Surrogate-model predictions

ML-r2SCAN+rVV10 gives the SrNb4O6(001) [P4/mmm]/Zr2Si(001) [I4/mcm] interface a work of interfacial separation of 2.65 J m⁻².
ML-r2SCAN+rVV10 gives the NiS(02-21) [R3m]/SnF4(001) [I4/mmm] interface (remark: this method failed a lab check: work of separation) a work of interfacial separation of 0.24 J m⁻².
ML-r2SCAN+rVV10 predicts that Pm-3m PdCu3(110) on Pm-3m LaZn(100) has a work of interfacial separation of 3.44 J m⁻².
ML-r2SCAN+rVV10 predicts that the YP(100) [Fm-3m]/KZnF3(100) [Pm-3m] interface (remark: this method failed a lab check: work of separation) has a work of interfacial separation of 1.24 J m⁻².
ML-r2SCAN+rVV10 predicts that a Sc(0001)/La2O3(0001) stack (remark: this method failed a lab check: a work of adhesion's change between two substrates) has a work of separation (WoS) of 1.8 J m⁻².
ML-r2SCAN+rVV10 gives the BiO2(100) [C2/c]/BaSrTi2O6(100) [I4mm] [perovskite (110)] interface a work of interfacial separation of 0.79 J m⁻².
ML-r2SCAN+rVV10 predicts that P42/ncm AuI(001) on P63/mmc MoS2(0001) has a work of interfacial separation of 0.24 J m⁻².
ML-r2SCAN+rVV10 gives Pnma NiSi(001) on Pm-3m FeNi3(110) a work of interfacial separation of 3.95 J m⁻².